Estimated by a model fitted to DFT

When vacancy-mediated Hf diffusion on the C sublattice in 4H-SiC (space group P6$_{3}$mc, #186) (q = +1) is calculated with ML-estimated HSE06, the migration barrier is 6.03 eV.
When Ga interstitial migration in bixbyite In$_{2}$O$_{3}$ (space group Ia$\bar{3}$, #206) (q = +3) is calculated with ML-predicted r2SCAN, the migration barrier is 1.03 eV.
We ran surrogate HSE06 on the K$_{i}$–P$_{Si}$ pair in α-quartz SiO$_{2}$ (space group P3$_{2}$21, #154) and found that its association energy (positive = bound) for neutral defects is 3.98 eV.
We ran ML-predicted HSE06 on the H$_{i}$–C$_{i}$ pair in ordered Hf$_{0.5}$Zr$_{0.5}$O$_{2}$ (space group Pc, #7) (ordered alloy) and found that its association energy (positive = bound) for C$_{i}^{2+}$ + H$_{i}^{+}$ ⇌ (C$_{i}$-H$_{i}$)$^{3+}$ is 0.25 eV.
We ran ML-predicted HSE06 on the Cd$_{Si}$–Ag$_{Si}$ pair in zircon-type HfSiO$_{4}$ and found that its association energy (positive = bound) for Ag$_{Si}^{-}$ + Cd$_{Si}^{-}$ ⇌ (Ag$_{Si}$-Cd$_{Si}$)$^{2-}$ is 0.3 eV.
We ran estimated HSE06 on Hf on Al's site next to Te on O's site in alpha-Al2O3 (space group R-3c) and found that its association energy (positive = bound) for p-type limit, E$_{F}$ = E$_{v}$ is -0.93 eV.
We ran surrogate HSE06 on the Pt$_{Si}$–Br$_{Si}$ pair in diamond cubic Si and found that its association energy (positive = bound) for p-type limit, E$_{F}$ = E$_{v}$ is 0.8 eV.
When the F$_{i}$–C$_{i}$ pair in m-HfO$_{2}$ is calculated with ML-predicted HSE06 (remark: shallow levels aren't counted), the (-/3-) transition level above the valence band is 3.93 eV.
When the Y$_{Al}$–Na$_{Al}$ pair in wurtzite AlN is calculated with estimated HSE06, the association energy (positive = bound) for p-type limit, E$_{F}$ = E$_{v}$ is 0.17 eV.
We ran ML-HSE06 on the Ga$_{As}$–C$_{As}$ pair in zinc blende GaAs (space group F$\bar{4}$3m, #216) (remark: shallow levels aren't counted) and found that its (0/-) acceptor level below the conduction band is 0.91 eV.
When vacancy-mediated K diffusion on the Si sublattice in C54 TiSi$_{2}$ (space group Fddd, #70) is calculated with ML-predicted r2SCAN, the migration barrier is 1.94 eV.
When the Li$_{Si}$–Ca$_{Si}$ pair in β-Si$_{3}$N$_{4}$ (space group P6$_{3}$/m, #176) is calculated with ML-estimated HSE06, the association energy (positive = bound) for Ca$_{Si}^{2-}$ + Li$_{Si}^{2-}$ ⇌ (Ca$_{Si}$-Li$_{Si}$)$^{4-}$ is -1.13 eV.
When interstitial vanadium complexed with the N vacancy in h-BN is calculated with estimated HSE06 (remark: shallow levels aren't counted), the (+/0) donor level above the valence band is 3.87 eV.
We ran ML-predicted HSE06 on the Ca$_{Zr}$–C$_{Zr}$ pair in baddeleyite (ZrO$_{2}$) and found that its association energy (positive = bound) for C$_{Zr}^{+}$ + Ca$_{Zr}^{0}$ ⇌ (C$_{Zr}$-Ca$_{Zr}$)$^{+}$ is 1.42 eV.
We ran ML-estimated HSE06 on the Cr$_{i}$–S$_{N}$ pair in sinoite (Si$_{2}$N$_{2}$O) and found that its association energy (positive = bound) for S$_{N}^{0}$ + Cr$_{i}^{0}$ ⇌ (S$_{N}$-Cr$_{i}$)$^{0}$ is 1.06 eV.
When the Zn$_{i}$–Sn$_{Zn}$ pair in wurtzite ZnO is calculated with ML-predicted HSE06, the association energy (positive = bound) for n-type limit, E$_{F}$ = E$_{c}$ is 0.05 eV.
We ran ML-estimated HSE06 on the Fe$_{i}$–V$_{Se}$ pair in 2H-WSe$_{2}$ and found that its association energy (positive = bound) for V$_{Se}^{0}$ + Fe$_{i}^{2+}$ ⇌ (V$_{Se}$-Fe$_{i}$)$^{2+}$ is 0.91 eV.
When the F$_{i}$–K$_{Ga}$ pair in hexagonal GaN is calculated with ML-predicted HSE06 (remark: shallow levels aren't counted), the (-/2-) double acceptor level above the valence band is 1.8 eV.
We ran estimated HSE06 on the H$_{i}$–Be$_{Mo}$ pair in 2H-MoS$_{2}$ and found that its association energy (positive = bound) for neutral defects is 1.96 eV.
We ran ML-estimated HSE06 on the Zn$_{Ga}$–Re$_{Ga}$ pair in monoclinic Ga$_{2}$O$_{3}$ (remark: shallow levels aren't counted) and found that its (+/0) donor level below the conduction band is 1.27 eV.
We ran ML-estimated HSE06 on the O$_{i}$–Se$_{Ge}$ pair in Ge-I and found that its association energy (positive = bound) for neutral defects is 0.25 eV.
We ran ML-estimated r2SCAN on Mn interstitial migration in ordered zinc blende In$_{0.5}$Ga$_{0.5}$As (space group P$\bar{4}$m2, #115) (q = +1) and found that its migration barrier is 0.35 eV.
We ran ML-estimated r2SCAN on vacancy-mediated Mo diffusion on the Si sublattice in fluorite-type CoSi$_{2}$ (space group Fm$\bar{3}$m, #225) and found that its migration barrier is 2.25 eV.
We ran ML-estimated r2SCAN on Be interstitial migration in zinc blende ZnSe (space group F$\bar{4}$3m, #216) (q = +2) and found that its migration barrier is 0.6 eV.